These calculated values have been blurred a little, so none is exact.

Within the approximate PBE0 approximation, the ε(0/2+) − E_v for a Sr substitutional on Hf complexed with a S substitutional on O in monoclinic hafnium(IV) oxide (P21/c) takes the value about 2.26 eV.
In the approximate PBE0 description of a Li interstitial complexed with a Zr substitutional on Si in alpha-quartz silicon(IV) oxide, the ε(0/+) − E_v is 6.24 eV.
Note that the approximate PBE0 ε(+/2+) − E_v for a N substitutional on O complexed with a C substitutional on Si in low quartz (silicon(IV) oxide) (remark: C_Si–N_O(+2) has rearranged away from the named sites; the host may rearrange around C_Si–N_O(+1)) is 1.08 eV.
For N on O's site next to Ti on Hf's site in monoclinic HfO2 (P21/c), the approximate r2SCAN meta-GGA ε(2+/3+) − E_v is about 0.68 eV.
The approximate PBE0 ε(-/0) − E_v for Hf on Al's site next to N on O's site in α-Al2O3 (R-3c) is 8.01 eV.
Modelling a N self-interstitial complexed with an As substitutional on N in wurtzite gallium mononitride (remark: As_N–N_i(+3) has rearranged away from the named sites) with approximate r2SCAN meta-GGA, one finds that the ε(+/3+) − E_v is 0.92 eV.
Result for an O monovacancy complexed with a N substitutional on O in indium gallium zinc oxide (P2/m, ordered alloy phase), approximate HSE06 hybrid DFT level, ε(+/2+) − E_v: 0.85 eV.
Method: approximate HSE06 hybrid DFT; property: ε(3-/2-) − E_v; structure: a Mo monovacancy complexed with a N substitutional on S in molybdenite (moly disulfide) (P63/mmc) (remark: the host may rearrange around N_S–v_Mo(-2); the host may rearrange around N_S–v_Mo(-3); N_S–v_Mo(-3) may not be converged; N_S–v_Mo can rearrange into a lower defect); value: about 0.48 eV.
The ε(-/+) − E_v that approximate r2SCAN meta-GGA assigns to a H interstitial in zinc-blende Si0.5Ge0.5 (ordered alloy phase) is 0.25 eV.
In this work, the ε(2-/-) − E_v for Ba on Hf's site next to Ta on Hf's site in monoclinic HfO2 (P21/c) at the approximate HSE06 hybrid DFT level is 4.98 eV.
Estimated ε(2-/0) − E_v for a F interstitial complexed with a Ga substitutional on Zr in baddeleyite (zirconium(IV) oxide) (approximate HSE06 hybrid DFT): 2.3 eV.
The short answer is that the approximate HSE06 hybrid DFT ε(3-/2-) − E_v for a vacancy of Mo next to a vacancy of S in 2H-MoS2 (P63/mmc) (remark: v_Mo–v_S(-3) may not be converged) is 1.5 eV.
Our approximate HSE06 hybrid DFT estimate of the ε(+/2+) − E_v for an O self-interstitial complexed with an Y substitutional on Al in corundum (aluminum(III) oxide) is 0.7 eV.
